Surrogate-model predictions

{"formula": "cubic Sc2O3", "sg": "Ia-3", "case": "Ga atom occupying a Sc site beside an Ag_Sc substitution", "xc": "estimated HSE06", "remark": "shallow levels aren't counted", "ε(0/-1) − E_V [eV]": 1.51}
{"formula": "GaP", "sg": "F-43m", "case": "interstitial S diffusion, zinc-blende, charge +1", "xc": "surrogate r2SCAN", "kinetic barrier to long-range diffusion [eV]": 1.18}
{"formula": "diamond cubic Si", "case": "complex of a substitutional germanium impurity and interstitial vanadium", "xc": "ML-hybrid DFT (HSE06)", "binding energy (positive if they attract) (between neutral defects) [eV]": 0.03}
{"formula": "GaAs", "case": "O_As + V_As complex with charge -2, zinc-blende", "xc": "estimated r2SCAN", "migration enthalpy [eV]": 2.69}